| Formula | Space group | Case | Method | Remark | Formation energy with Fermi level in mid gap [eV] |
|---|---|---|---|---|---|
| BeGeSi2As2 | Cmc21 | V(As) defect, in the growth that favours it most | ML-r²SCAN+rVV10 with HSE06 band edges | further charges may be stable | 2.55 |
| MgCaGe4O6 | P-6m2 | O(i) defect, in the growth that favours it most | ML-r²SCAN with HSE06 band edges | further charges may be stable | 1.09 |